Output of a DFT surrogate (not first-principles results).

* orthorhombic Sc-Hf-Zn compound Sc3Hf2Zn3(011) surface [Immm]: ML-r2SCAN vacuum work function 3.52 eV
* triclinic lutetium aluminum sulfide (Lu3AlS6) [P1], (001)-oriented surface, from the bulk band edges: ML-HSE06 VBM depth below vacuum 6.72 eV